Properties predicted by machine learning for known or invented materials.

ML-DFT-PBEsol predicts that Ho2Co7B3 [P6/mmm] has a room-temperature resistivity of 54 micro-ohm cm.
ML-PBEsol + SOC predicts that La3Ni6Al2 [Im-3m] has a room-temperature resistivity of 122 micro-ohm cm.
ML-DFT-r2SCAN gives Sc3AgS [Pnma] a room-temperature resistivity of 96 micro-ohm cm.
ML-PBEsol + SOC predicts that Sc5Pd6Cu [Immm] has a room-temperature resistivity of 19.1 micro-ohm cm.
ML-PBEsol + SOC predicts that VGe3 [Pm-3m] has a room-temperature resistivity of 38.4 micro-ohm cm.
ML-DFT-r2SCAN predicts that HfIn2Ge [I4/mmm] has a room-temperature resistivity of 27.3 micro-ohm cm.
ML-DFT-r2SCAN gives Ti2GaSi [Pmc21] a room-temperature resistivity of 25.1 micro-ohm cm.
ML-DFT-r2SCAN predicts that Nd2Sn17Bi2Pt3 [P212121] has a room-temperature resistivity of 90 micro-ohm cm.